Output of a DFT surrogate for real and hypothetical materials (not calculations)

[ML-r2SCAN, quasi-harmonic to first order] Bi4Lu3Rh2Sc (space group I-43d, no. 220): αV/3 at room temperature (r2SCAN) = 13.5 ppm/°C
[ML-r2SCAN, quasi-harmonic to first order] Al4Cu2GaLiS8 (space group P4/m, no. 83): αV/3 at room temperature (r2SCAN) = 11.7 ppm/°C
[ML-r2SCAN, quasi-harmonic to first order] K2Ti4O9 (space group Aea2): αV/3 at room temperature (r2SCAN) = 8.9 ppm/°C
[ML-r2SCAN, quasi-harmonic to first order] Ba6Mn5O13 (space group C2, no. 5): αV/3 at room temperature (r2SCAN) = 11.9 ppm/°C
[ML-r2SCAN, quasi-harmonic to first order] Ga3PtSc8Tc12 (space group R3m, no. 160): αV/3 at room temperature (r2SCAN) = 7.5 ppm/°C
[ML-r2SCAN, quasi-harmonic to first order] MoFeC (space group P21/c): αV/3 at room temperature (r2SCAN) = 6.7 ppm/°C
[ML-r2SCAN+rVV10, quasi-harmonic to first order] SrMg2Bi2 (space group P-3m1): αV/3 at room temperature (r2SCAN) = 13.4 ppm/°C
[ML-DFT-r2SCAN] P8H13C8O3 (space group P-1, no. 2): mean linear CTE at room temperature = 20.4 ppm/°C
[ML-r2SCAN, quasi-harmonic to first order] Mg2SeS (space group P-4m2): αV/3 at room temperature (r2SCAN) = 5.4 ppm/°C
[ML-r2SCAN, quasi-harmonic to first order] Ga3Rh (space group Pnma, no. 62): αV/3 at room temperature (r2SCAN) = 14.2 ppm/°C
[ML-r2SCAN, quasi-harmonic to first order] Ge5Si3 (space group P-43m): αV/3 at room temperature (r2SCAN) = 4.7 ppm/°C
[ML-r2SCAN, quasi-harmonic to first order] TaPd6Al (space group P4/mmm): αV/3 at room temperature (r2SCAN) = 10.6 ppm/°C
[ML-r2SCAN, quasi-harmonic to first order] C8FeV15 (space group Cm, no. 8): αV/3 at room temperature (r2SCAN) = 5.4 ppm/°C
[ML-r2SCAN, quasi-harmonic to first order] Fe3Mn2Si4 (space group P4/mmm, no. 123): αV/3 at room temperature (r2SCAN) = 10.0 ppm/°C
[ML-r2SCAN, quasi-harmonic to first order] LiMgHgBi (space group F-43m): αV/3 at room temperature (r2SCAN) = 29.8 ppm/°C
[ML-r2SCAN, quasi-harmonic to first order] GaGdS3 (space group Pcca, no. 54): αV/3 at room temperature (r2SCAN) = 9.3 ppm/°C